Learned estimates of DFT results for real and hypothetical materials:

SrHo2NiO5 (Immm); ML-r²SCAN+U; transverse sound velocity: 3.07 km s⁻¹